Learned estimates of DFT results for possibly hypothetical materials.

ML-r²SCAN run on Al₃MgTa₂ (P4/mmm, #123) finished: permittivity at 633 nm (ε1) = 0.5
ML-r²SCAN run on NOY₃ (Cmmm, #65) finished: permittivity at 633 nm (ε1) = 0.3
ML-r²SCAN run on NbGa2Zr8 (C2/m) finished: permittivity at 633 nm (ε1) = -2.3
ML-r²SCAN run on IrSc₂Sn₃Y₃ (P6̄2m, #189) finished: permittivity at 633 nm (ε1) = 5.0